{"compound": "amorphous Ga64Bi36 oxide", "method": "ML-r²SCAN+rVV10", "remark": "a learned potential made the glass", "Young's modulus (Y) [GPa]": 69}
{"compound": "Sn9Te22Se69 glass (at.%)", "method": "ML-r²SCAN+rVV10", "remark": "a learned potential made the glass", "Young's modulus (Y) [GPa]": 16}
{"compound": "amorphous Si43Ca29Y28 oxynitride with 47% N", "method": "ML-r²SCAN+rVV10", "remark": "a learned potential made the glass", "Young's modulus (Y) [GPa]": 111}
{"compound": "amorphous Sn52Si26Al22 oxide", "method": "ML-r²SCAN+rVV10", "remark": "a learned potential made the glass", "Young's modulus (Y) [GPa]": 109}
{"compound": "amorphous Ti40Zr39Al15Si6 oxide", "method": "ML-r²SCAN+rVV10", "remark": "a learned potential made the glass", "Young's modulus (Y) [GPa]": 129}
{"compound": "Si32Te52Se16 glass (at.%)", "method": "ML-r²SCAN+rVV10", "remark": "a learned potential made the glass", "Young's modulus (Y) [GPa]": 15}
{"compound": "amorphous Ga77In15Zn8 oxide", "method": "ML-r²SCAN+rVV10", "remark": "a learned potential made the glass", "Young's modulus (Y) [GPa]": 114}
{"compound": "(HfO2)0.667(La2O3)0.273(Al2O3)0.06 glass", "method": "ML-r²SCAN+rVV10", "remark": "a learned potential made the glass", "Young's modulus (Y) [GPa]": 109}